Rough figures, taken from calculations and perturbed at random

Crystal & Space group & System & Functional & Remark & Result \\
\hline
wurtzite GaN & - & B_Ga + V_Ga complex [-3] & approximate r2SCAN & - & migration barrier (in all three dimensions) 2.01 eV \\
monoclinic HfO2 & - & S on the O sublattice in the first coordination shell of the Zr-on-Hf substitution & approximate HSE06 & - & +4/+2 level relative to the VBM 1.37 eV \\
diamond cubic Si & Fd-3m & C at an interstitial site immediately neighbouring a single N interstitial & approximate HSE06 & at or just beyond a band edge in HSE06 & E(+1/0) − E_VBM -0.22 eV \\
2H-AlN & - & Y_Al-N_i pair & approximate HSE06 & - & E_B (neutral) 0.02 eV \\
α-Al2O3 & - & La on Al's site next to a vacancy of Al & approximate HSE06 & La_Al–v_Al(-3) may not be converged; La_Al–v_Al can rearrange into a lower defect; v_Al can rearrange into a lower defect & charge-conserving binding energy for La_Al(0) + v_Al(-3) → La_Al–v_Al(-3) 0.66 eV \\
diamond (C) & - & nearest-neighbour configuration of one Ge atom in place of a host C atom and the O-on-C substitution & approximate HSE06 & - & -1/-2 thermodynamic level below the CBM 0.65 eV \\
La2O3 & P-3m1 & In migration by the interstitial mechanism, hexagonal, charge +1 & approximate r2SCAN & - & rate-limiting migration barrier (within the (0 0 1) plane) 0.8 eV \\
SiO2 & P3221 & B in interstitial configuration carrying total charge +3, α-quartz & approximate HSE06 & - & migration barrier (along [0 0 1]) 0.83 eV \\
4H-SiC & - & complex of C in place of one Si atom and Mg substituting for Si & approximate HSE06 & - & energy released by the reaction C_Si(0) + Mg_Si(-1) → C_Si–Mg_Si(-1) 0.57 eV \\
bulk 2H-MoS2 & - & nearest-neighbour configuration of C substituting for S and a single Ta atom replacing Mo & approximate HSE06 & - & energy released by the reaction C_S(-1) + Ta_Mo(-1) → C_S–Ta_Mo(-2) -1.04 eV \\
HfZrO4 & Pc & extra H atom between lattice sites with the W_Hf substitutional defect as its nearest neighbour, an ordered alloy & approximate HSE06 & - & ε(0/-1) above the valence band maximum 3.75 eV \\
monoclinic ZrO2 & - & Sc occupying one Zr site immediately neighbouring one Mg atom in place of a host Zr atom & approximate HSE06 & - & fixed-charge binding energy for Mg_Zr(0) + Sc_Zr(-1) → Mg_Zr–Sc_Zr(-1) 0.34 eV \\
bixbyite In2O3 & Ia-3 & fluorine at an oxygen site next to zirconium on the indium site & approximate HSE06 & - & binding energy of the neutral pair -1.08 eV \\
bixbyite Y2O3 & - & -3 state of La_Y + V_Y complex & approximate HSE06 & - & migration energy (in all three dimensions) 3.19 eV \\